- Nb₂₀GdLaLi₂O₃₂ [P1]: ML-DFT-r2SCAN hole mass 6 m_e